Values estimated by a neural network for real and hypothetical materials:

We ran ML-r2SCAN+U+rVV10 on W₂PF₈ (No. 2) and found that its amorphous limit of the lattice thermal conductivity is 0.52 W/(m·K).

We ran ML-DFT (r2SCAN) on Ba2Pd6LiP (R-3m) (remark: probably metallic, and in good metals electrons carry most of the heat) and found that its amorphous limit of the lattice thermal conductivity is 0.54 W/(m·K).

When PuHfSc₄S₂ (No. 194) is calculated with ML-DFT (r2SCAN) (remark: probably metallic, and in good metals electrons carry most of the heat), the amorphous limit of the lattice thermal conductivity is 0.75 W/(m·K).

When Hf₄ZnCu (No. 65) is calculated with ML-DFT (r2SCAN) (remark: probably metallic, and in good metals electrons carry most of the heat), the amorphous limit of the lattice thermal conductivity is 0.65 W/(m·K).

We ran ML-DFT (r2SCAN) on Yb4NbRu11B8 (C2/m) (remark: probably metallic, and in good metals electrons carry most of the heat) and found that its amorphous limit of the lattice thermal conductivity is 1.2 W/(m·K).

We ran ML-r2SCAN+rVV10 on Cs₄Ga₄SnGeS₁₁ (No. 7) and found that its amorphous limit of the lattice thermal conductivity is 0.40 W/(m·K).

When Cs₃AlSeS₂ (No. 14) is calculated with ML-DFT (r2SCAN), the amorphous limit of the lattice thermal conductivity is 0.27 W/(m·K).

When Y₃InTe₄S₃ (No. 164) is calculated with ML-r2SCAN+rVV10, the amorphous limit of the lattice thermal conductivity is 0.39 W/(m·K).

We ran ML-DFT (r2SCAN) on Ca₆Mg₁₀In₉P₃Au₆ (No. 182) (remark: probably metallic, and in good metals electrons carry most of the heat) and found that its amorphous limit of the lattice thermal conductivity is 0.59 W/(m·K).

When Sc2AlIn (Fm-3m) is calculated with ML-DFT (r2SCAN) (remark: probably metallic, and in good metals electrons carry most of the heat), the amorphous limit of the lattice thermal conductivity is 0.77 W/(m·K).

We ran ML-r2SCAN+rVV10 on La4Y11Al3Bi10 (Pmma) (remark: probably metallic, and in good metals electrons carry most of the heat) and found that its amorphous limit of the lattice thermal conductivity is 0.48 W/(m·K).

We ran ML-r2SCAN+rVV10 on Sb2AuF8 (P-1) and found that its amorphous limit of the lattice thermal conductivity is 0.45 W/(m·K).

We ran ML-DFT (r2SCAN) on CuCaGe₂ (No. 62) (remark: probably metallic, and in good metals electrons carry most of the heat) and found that its amorphous limit of the lattice thermal conductivity is 0.82 W/(m·K).

When TaHfCr (Imma) is calculated with ML-DFT (r2SCAN) (remark: probably metallic, and in good metals electrons carry most of the heat), the amorphous limit of the lattice thermal conductivity is 0.66 W/(m·K).

When Ni₂IrTe₄ (No. 12) is calculated with ML-DFT (r2SCAN) (remark: probably metallic, and in good metals electrons carry most of the heat), the amorphous limit of the lattice thermal conductivity is 0.58 W/(m·K).

When ScPt2Si (C2/m) is calculated with ML-DFT (r2SCAN) (remark: probably metallic, and in good metals electrons carry most of the heat), the amorphous limit of the lattice thermal conductivity is 0.82 W/(m·K).